Predictions of a model fitted to DFT for known or invented materials (not simulated directly):

[ML-r2SCAN] Ag2CdSiS4 (space group Pmn21): electron polaron mass = 0.237 m_e
[ML-r2SCAN] Nb3GaMo2O15 (space group I-4, no. 82): electron polaron mass = 4.3 m_e
[ML-r2SCAN] Sr3Zn2Bi3BrO9 (space group C2221, no. 20): electron polaron mass = 1.36 m_e
[ML-r2SCAN+rVV10 and r2SCAN] MgSc2Te2S2 (space group C2): electron polaron mass = 0.85 m_e
[ML-r2SCAN] BaLiLaGa6S12 (space group Pnma, no. 62): electron polaron mass = 1.41 m_e
[ML-r2SCAN] SrY2PtO5 (space group P4/mbm): electron polaron mass = 1.94 m_e
[ML-r2SCAN] HfGeO4 (space group I-4m2, no. 119): electron polaron mass = 0.58 m_e
[ML-r2SCAN] LaTlF6 (space group P-421m, no. 113): electron polaron mass = 2.49 m_e
[ML-r2SCAN] BaSrNb2O9 (space group Pc): electron polaron mass = 11.7 m_e
[ML-r2SCAN] DyPdSb (space group F-43m): electron polaron mass = 0.56 m_e
[ML-r2SCAN] Ba2Si3O8 (space group P21/c, no. 14): electron polaron mass = 0.96 m_e
[ML-r2SCAN+rVV10 and r2SCAN] Tl4BaI6 (space group Pbam, no. 55): electron polaron mass = 0.79 m_e
[ML-r2SCAN] PbHfV2O8 (space group C2/m, no. 12): electron polaron mass = 5.2 m_e
[ML-r2SCAN] Sc3InO6 (space group R-3): electron polaron mass = 0.88 m_e
[ML-r2SCAN] Er(OH)3 (space group P63/m, no. 176): electron polaron mass = 1.01 m_e
[ML-r2SCAN] Sr5(AsO4)3F (space group P63/m): electron polaron mass = 0.92 m_e
[ML-r2SCAN+rVV10 and r2SCAN] Sc6Mn4Te3S16 (space group Cc, no. 9): electron polaron mass = 1.47 m_e
[ML-r2SCAN+rVV10 and r2SCAN] SrZnIn4Se8 (space group F-43m, no. 216): electron polaron mass = 0.126 m_e
[ML-r2SCAN] CdAl2SiO3N2 (space group Cc, no. 9): electron polaron mass = 0.50 m_e
[ML-r2SCAN] SbAl3P4 (space group Cmc21, no. 36): electron polaron mass = 0.44 m_e
[ML-r2SCAN] Ba7Zr(GaO3)6 (space group R-3, no. 148): electron polaron mass = 0.73 m_e
[ML-r2SCAN] CuSr2ScS4 (space group I-42m, no. 121): electron polaron mass = 1.38 m_e
[ML-r2SCAN] GeS2 (space group Fd-3m, no. 227): electron polaron mass = 0.43 m_e
[ML-r2SCAN+rVV10 and r2SCAN] FrRbH2 (space group Pca21): electron polaron mass = 0.81 m_e
[ML-r2SCAN] Ge(MnS4)F (space group Pnma): electron polaron mass = 1.29 m_e
[ML-r2SCAN+rVV10 and r2SCAN] CaMg3Te2Se2 (space group P-1, no. 2): electron polaron mass = 0.45 m_e
[ML-r2SCAN] Ba3Si2O7 (space group Ima2): electron polaron mass = 1.02 m_e
[ML-r2SCAN] BaAs2O6 (space group P-31m, no. 162): electron polaron mass = 0.77 m_e
[ML-r2SCAN+rVV10 and r2SCAN] Al3Si4SbAsP (space group Cm, no. 8): electron polaron mass = 0.347 m_e
[ML-r2SCAN+rVV10 and r2SCAN] TeS2 (space group C2): electron polaron mass = 0.48 m_e
[ML-r2SCAN] YCuS2 (space group Pnma): electron polaron mass = 1.22 m_e